Estimated by a model fitted to DFT

Crystal, Method, Remark, Result
hexagonal magnesium(10-11)/rock-salt protactinium nitride (111), estimated r²SCAN+rVV10, -, ideal work of separation (W_sep) 2.14 J/m^2
hexagonal hafnium(0001)/orthorhombic sodium pentasulfide (110), estimated r²SCAN+rVV10, this method failed a lab check: work of separation, ideal work of separation (W_sep) 3.87 J/m^2
Fm-3m Ni(100) on R3m InSe(0001), estimated r²SCAN+rVV10, this method failed a lab check: work of separation, ideal work of separation (W_sep) 1.23 J/m^2
tetragonal Y2BiO2(103)/tetragonal MnIr(112), estimated r²SCAN+rVV10, -, ideal work of separation (W_sep) 1.98 J/m^2
cubic LaRu2(111)/orthorhombic scandium monogermanide (010), estimated r²SCAN+rVV10, -, ideal work of separation (W_sep) 2.04 J/m^2
Pm-3m SrHg(110) on F-43m AlAs(100), estimated r²SCAN+rVV10, this method failed a lab check: work of separation, ideal work of separation (W_sep) 1.53 J/m^2
orthorhombic iron diselenide (101)/tetragonal AgIn5Se8(001), estimated r²SCAN+rVV10, -, ideal work of separation (W_sep) 0.58 J/m^2
nickel(001) in contact with calcium tungstate (001) (scheelite structure), estimated r²SCAN+rVV10, this method failed a lab check: a work of adhesion's change between two substrates, separation work 1.18 J/m^2
P2/c ScTaO4(110) on R-3m Ca2AsI(10-14), estimated r²SCAN+rVV10, -, ideal work of separation (W_sep) 0.88 J/m^2
tetragonal dizirconium silicide (001)/orthorhombic platinum digermanide (110), estimated r²SCAN+rVV10, -, ideal work of separation (W_sep) 3.2 J/m^2
NiAl(110) on GeO2(100) (rutile structure), estimated r²SCAN+rVV10, this method failed a lab check: a work of adhesion's change between two substrates, separation work 1.02 J/m^2
hexagonal Hf5Si3(10-10)/perovskite yttrium scandate (100), estimated r²SCAN+rVV10, this method failed a lab check: work of separation, ideal work of separation (W_sep) 2.46 J/m^2
hexagonal palladium silicide (0001)/hexagonal Nb3S4(11-20), estimated r²SCAN+rVV10, -, ideal work of separation (W_sep) 1.31 J/m^2
cubic zinc gallate (100)/cubic lithium iodide (110), estimated r²SCAN+rVV10, -, ideal work of separation (W_sep) 0.98 J/m^2
rhombohedral copper aluminum oxide (01-12)/orthorhombic K2PtS2(011), estimated r²SCAN+rVV10, -, ideal work of separation (W_sep) 0.73 J/m^2
Re(0001) on O-ended PtCoO2(0001) (delafossite structure), estimated r²SCAN+rVV10, "this method has passed no lab check, and failed one on pairs that react", separation work 3.8 J/m^2
cubic LaZn(100)/NaCl-type terbium monotelluride (100), estimated r²SCAN+rVV10, -, ideal work of separation (W_sep) 1.36 J/m^2
α-Ta(110)/tetragonal tin(110), estimated r²SCAN+rVV10, -, ideal work of separation (W_sep) 2.9 J/m^2
cubic FeNi3(100)/cubic scandium trialuminide (110), estimated r²SCAN+rVV10, -, ideal work of separation (W_sep) 3.59 J/m^2
palladium(111) in contact with rhodium silicide (001) (FeSi structure), estimated r²SCAN+rVV10, "this method has passed no lab check, and failed one on pairs that react", separation work 3.63 J/m^2
bcc molybdenum(100)/tetragonal Nb4N5(001), estimated r²SCAN+rVV10, -, ideal work of separation (W_sep) 5.24 J/m^2
fcc platinum(111)/orthorhombic silicon disulfide (100), estimated r²SCAN+rVV10, this method failed a lab check: work of separation, ideal work of separation (W_sep) 1.09 J/m^2
Fm-3m ScS(100) on Im-3m Ta(110), estimated r²SCAN+rVV10, -, ideal work of separation (W_sep) 2.33 J/m^2
hexagonal dysprosium(0001)/wurtz-stannite Cu2MgSiS4(010), estimated r²SCAN+rVV10, this method failed a lab check: work of separation, ideal work of separation (W_sep) 1.9 J/m^2